Estimates for ideal, clean interfaces

| Formula | Theory | Remark | W_sep [J m-2] |
|---|---|---|---|
| Li2CeP2(0001)/ZnTiO3(10-14) | ML-predicted r2SCAN+rVV10 | - | 0.76 |
| P4/mbm Hf3Si2(110) on Pm-3m LaCd(111) | ML-predicted r2SCAN+rVV10 | - | 2.86 |
| MoSi2(101)/Se(10-10) | ML-predicted r2SCAN+rVV10 | this method failed a lab check: work of separation | 1.81 |
| NiMnSb(110)/InGaO3(0001) | ML-predicted r2SCAN+rVV10 | this method failed a lab check: work of separation | 1.84 |
| LaMg2(111)/PtSi(100) | ML-predicted r2SCAN+rVV10 | - | 3.17 |
| tetragonal MoO2(101)/ZrIr3(111) | ML-predicted r2SCAN+rVV10 | - | 3.16 |
| Fm-3m HoS(100) on P42/ncm AuBr(001) | ML-predicted r2SCAN+rVV10 | this method failed a lab check: work of separation | 0.76 |
| CoAl(100)/CoAl2O4(110) | ML-predicted r2SCAN+rVV10 | this method failed a lab check: work of separation | 2.42 |
| PrB6(111)/Ti3O(0001) | ML-predicted r2SCAN+rVV10 | - | 3.69 |
| I4/mmm Pt2Si(101) on P61 In2Se3(10-10) | ML-predicted r2SCAN+rVV10 | this method failed a lab check: work of separation | 1.31 |
| TiGe2(111)/TiAl(101) | ML-predicted r2SCAN+rVV10 | - | 2.7 |
| MgAu(110)/Cu(110) | ML-predicted r2SCAN+rVV10 | - | 2.68 |
| GaN(10−10) covered by NiAl(110) | ML-predicted r2SCAN+rVV10 | this method failed its lab check | 1.88 |
| Fd-3m LaRu2(111) on P63/mmc Sm(0001) | ML-predicted r2SCAN+rVV10 | - | 2.47 |
| LuRh2(110)/Ti5Si3(10-10) | ML-predicted r2SCAN+rVV10 | - | 5.47 |
| C2/m Sr2Ru3O10(10-1) on I4/mmm Sr2TiO4(001) | ML-predicted r2SCAN+rVV10 | this method failed a lab check: work of separation | 0.93 |
| Sr-terminated SrMoO3(001) covered by Al(111) | ML-predicted r2SCAN+rVV10 | this method has passed no lab check, and failed one on pairs that react | 1.03 |
| Be(0001) on TaN-ended Ta2N(11−21) (ε-Fe2N structure) | ML-predicted r2SCAN+rVV10 | this method has passed no lab check, and failed one on pairs that react | 3.67 |
| bcc W(100)/Ta2N(0001) | ML-predicted r2SCAN+rVV10 | - | 6.01 |
| ZnAl2Se4(100)/PdS2(001) | ML-predicted r2SCAN+rVV10 | - | 0.21 |
| TiSe2(0001)/HfIr3(111) | ML-predicted r2SCAN+rVV10 | - | 1.81 |
| Ti(0001)/La2GeI2(0001) | ML-predicted r2SCAN+rVV10 | this method failed a lab check: work of separation | 0.74 |
| cubic TaN(100)/CuBS2(103) | ML-predicted r2SCAN+rVV10 | this method failed a lab check: work of separation | 1.06 |
| Ta6S(001)/FeAs2(010) | ML-predicted r2SCAN+rVV10 | this method failed a lab check: work of separation | 3.23 |
| VRh3(110)/Sr2Si(100) | ML-predicted r2SCAN+rVV10 | this method failed a lab check: work of separation | 2.82 |
| Fm-3m NbC(100) on I4/m XeIF7(001) | ML-predicted r2SCAN+rVV10 | this method failed a lab check: work of separation | 0.62 |
| ZrSi2(001) covered by Ce(111) | ML-predicted r2SCAN+rVV10 | this method has passed no lab check, and failed one on pairs that react | 2.8 |
| Pt(110)/Rb2HgO2(101) | ML-predicted r2SCAN+rVV10 | this method failed a lab check: work of separation | 1.19 |
| ZrRu(100)/Mo(100) | ML-predicted r2SCAN+rVV10 | - | 6.7 |
| TiSi-terminated Ti5Si3(0001) covered by CoAl(110) | ML-predicted r2SCAN+rVV10 | this method has passed no lab check, and failed one on pairs that react | 3.44 |
| Fm-3m Pd(111) on I4/mmm Rb2HgO2(001) | ML-predicted r2SCAN+rVV10 | this method failed a lab check: work of separation | 0.43 |
| PtCoO2(01-12)/TaAs2(20-1) | ML-predicted r2SCAN+rVV10 | - | 1.69 |